Estimated by a model fitted to DFT

1. anatase TiO2, interstitial Bi atom, q = +5: surrogate r2SCAN migration barrier 2.07 eV
2. ZrO2 (P21/c), As_O-V_O pair carrying total charge -1, monoclinic: estimated r2SCAN rate-limiting migration barrier 2.9 eV
3. In2O3, C_i^0, bixbyite: ML-r2SCAN rate-limiting migration barrier 1.93 eV
4. HfO2, interstitial Ru atoms in charge state +2, polar orthorhombic: ML-r2SCAN migration barrier 3.11 eV
5. SiGe (F-43m), interstitial Ru diffusion, ordered zinc-blende, charge +2: ML-predicted r2SCAN energy barrier for diffusion (excluding formation) 1.17 eV
6. Y3Al5O12, -2 state of Ge(i), garnet: estimated r2SCAN activation energy for migration 0.88 eV
7. ZnTe (F-43m), Br interstitial, q = -1, zinc-blende: estimated HSE06 diffusion barrier 0.92 eV
8. HfSiO4 (I41/amd), interstitial W diffusion, zircon-type, charge +1: ML-estimated r2SCAN migration barrier 0.85 eV
9. 3C-SiC, substitutional In on the Si sublattice diffusing with a Si vacancy in the +3 charge state: ML-estimated HSE06 migration barrier 6.4 eV
10. La2O3 (P-3m1), Au atom at an interstitial site, q = +3, hexagonal: ML-HSE06 hopping barrier for long-range diffusion 1.48 eV
11. ZnSe, mobile interstitial S [+2], zinc-blende: estimated r2SCAN diffusion barrier 0.98 eV
12. LaAlO3 (R-3c), H migration by the interstitial mechanism, rhombohedral, charge -1: ML-r2SCAN migration barrier 0.92 eV
13. lithium tantalate (R3c), vanadium diffusing interstitially, rhombohedral, charge state +2: estimated HSE06 migration barrier 2.38 eV
14. GaAs, +1 state of interstitial W atoms, zinc-blende: estimated r2SCAN long-range migration barrier 1.25 eV
15. zinc-blende CdTe, +4 state of the interstitial W atom: ML-HSE06 kinetic barrier to long-range diffusion 1.31 eV
16. wurtzite GaN, Na_Ga–V_Ga pair in the -5 charge state: ML-estimated r2SCAN activation energy for migration 2.25 eV